According to ML-r2SCAN, Al12GaIr3Pt2Rh6 in R3m has a formation enthalpy of -0.99 eV atom⁻¹.